{"formula": "Cs3 Fe20 Li8 Na1 S36", "sg": "P1, No. 1", "xc": "ML-r²SCAN", "maximum local magnetic moment [Bohr magnetons]": 3.5}